Formula  Theory  Shortest distance across [Å]
Pm-3m SrZrO3 (100)/R-3c RhF3 (01-12), coincidence cell 2  ML-r2SCAN+rVV10  2.03
F-43m InP (100)/I41/amd Mo2N (001)  ML-r2SCAN+rVV10  2.39
P42/mnm TaO2(100) on Pmmn Cu3Al(021)  ML-r2SCAN+rVV10  1.84
P63/mmc Ti3Al (0001)/Pmmn Cu3Sn (021)  ML-r2SCAN+rVV10  2.50
Fm-3m Pd (100)/P-1 HfZrO4 (001) [baddeleyite (001)]  ML-r2SCAN+rVV10  2.05
P42/nmc ZrO2(001) on Fm-3m Br(110)  ML-r2SCAN+rVV10  2.45
F-43m ZnTe (110)/P-31m CdAs2O6 (10-10)  ML-r2SCAN+rVV10  1.96
P212121 As2O5 (110)/Imm2 SrSi6N8 (100)  ML-r2SCAN+rVV10  1.63
Fm-3m K2O(110) on F-43m SiC(110)  ML-r2SCAN+rVV10  1.64
C2/c Cu6Sn5 (100)/Fm-3m Rh2P (110)  ML-r2SCAN+rVV10  2.39
P63/mmc Nd(0001) on Pm-3m ZrRu(110), fit 2  ML-r2SCAN+rVV10  2.82
C2/m SrBi2O4 (100)/R-3m Bi2Te2Se (0001)  ML-r2SCAN+rVV10  3.56
P63/mmc Co (0001)/P-6m2 MoP (10-10), coincidence cell 2  ML-r2SCAN+rVV10  2.17
Pm-3m MgPd (111)/C2/c Bi2Se3O10 (100)  ML-r2SCAN+rVV10  1.97
Fm-3m HfC (100)/Fm-3m SrO (100)  ML-r2SCAN+rVV10  2.25
P63/mmc Tl (0001)/P42/mnm GeO2 (100)  ML-r2SCAN+rVV10  2.66
Fm-3m NaF (100)/Pnma Sr2Si (001)  ML-r2SCAN+rVV10  2.54
C2/m NbAs2 (10-1)/P63/mmc Ru (0001)  ML-r2SCAN+rVV10  2.37
P4/nmm LaSF(001) on Pm-3m ScRh3(110)  ML-r2SCAN+rVV10  2.36
F-43m AlSb (110)/R3m KBrO3 (11-20)  ML-r2SCAN+rVV10  1.76
C2/m CuNbO3 (110)/F-43m BAs (110)  ML-r2SCAN+rVV10  1.40
P4/mmm K2PdCl4 (001)/F-43m GaN (110)  ML-r2SCAN+rVV10  2.51
Fm-3m HoS (100)/Fm-3m Rb2PbCl6 (100)  ML-r2SCAN+rVV10  2.50
Fm-3m Al (111)/P-6m2 WC (10-10), coincidence cell 4  ML-r2SCAN+rVV10  2.06